At the ML-r2SCAN level, Hf3Ni2In2Si4 [Pm] shows an estimated bandgap of 0.00 eV.

According to ML-r2SCAN, the Ru/a-HfSiO4 interface, interfacial oxygen 7 nm⁻² (remark: a learned potential made the glass; this method failed a lab check) has an effective work function of 5.81 eV.

According to ML-r2SCAN, MnN3Zn3 [No. 63] has a hole effective mass m_p* of 0.79 m_0.

At the ML-HSE06+D3 level, AlLaSb2 [No. 122] shows an estimated bandgap of 0.15 eV.

According to ML-HSE06, Ba3Hg2O13Sn4 [No. 123] has an estimated bandgap of 1.56 eV.

At the ML-r2SCAN level, the Ba3Ge2S2(110) surface [No. 13] shows an ionisation energy of 2.94 eV.

According to ML-r²SCAN with hybrid band edges, a-P2O5 in contact with ML MoS2 (remark: a learned potential made the glass; this method failed a lab check) has a barrier height for electrons going from MoS2 to P2O5 of 2.66 eV.

According to ML-r2SCAN, the Cs4I3Ti(100) surface [No. 217] has an ionisation energy of 2.09 eV.

According to ML-r²SCAN+rVV10, a neutral Sr vacancy in Hg2Sr2ZnTe5 [I-4m2] (Sr-rich) has an E_f of 5.11 eV.

At the ML-r2SCAN level, half-Heusler GeIrTa shows a bulk modulus B of 217 GPa.

According to ML-HSE06, on the structure from r²SCANh, Ag7C7GeN21Na2O17 [No. 2] has a HSE06 electronic dielectric constant of 3.06.

At the ML-r2SCAN level, the CrTi/a-ZrO2 interface (remark: a learned potential made the glass) shows a W_sep (unrelaxed) of 4.21 J m-2.